Values estimated by a neural network for possibly hypothetical materials:

ML-r2SCAN run on Ag8InGa4 [I4/mcm] finished: imaginary dielectric function ε_2 (interband only) at 0.5 eV = 125
ML-r2SCAN+rVV10 run on AlSn2Bi [R-3m] finished: imaginary dielectric function ε_2 (interband only) at 0.5 eV = 102
ML-r2SCAN run on PdPt6Sn [P-1] finished: imaginary dielectric function ε_2 (interband only) at 0.5 eV = 129
ML-r2SCAN run on CeAl2Sc [Fm-3m] finished: imaginary dielectric function ε_2 (interband only) at 0.5 eV = 30.1